| crystal | space group | system | functional | remark | ionization potential [eV] |
|---|---|---|---|---|---|
| Nb2Mo3O14 | Pmn21 | (010) surface | ML-r2SCAN | - | 8.03 |
| LaMn3Rh4O12(310) slab | Im-3, #204 | - | ML-r2SCAN+U | - | 4.77 |
| Si9O2N6(10-3) slab | P21, #4 | - | ML-r2SCAN | - | 5.12 |
| Ba2ErSb2PO11(11-2) slab | C2/c, #15 | - | ML-r2SCAN+rVV10 | 4f levels left out | 6.03 |
| RbCoVO4(103) slab | P4/nmm, #129 | - | ML-r2SCAN | - | 4.47 |
| Ca2Y10Ta2B6Mo4O43(100) slab | P21, #4 | - | ML-r2SCAN | - | 6.73 |
| BrC2(101) slab | P42/mnm, #136 | - | ML-r2SCAN | - | 6.53 |
| MgInSiAs3(101) slab | P21, #4 | - | ML-r2SCAN | - | 5.20 |